| Crystal | Space group | Theory | Estimated E_g [eV] |
|---|---|---|---|
| Cu₃Co₂SbO₆ | C2/m | ML-HSE06 hybrid DFT | 2.20 |
| CsCa4AlAs4 | Cm | ML-HSE06 hybrid DFT | 1.64 |
| Cu₂Sc₂O₅ | Ia3̄d | ML-HSE06 hybrid DFT | 2.93 |
| GeMo₂Te₆ | C2/m | ML-HSE06 hybrid DFT | 0.09 |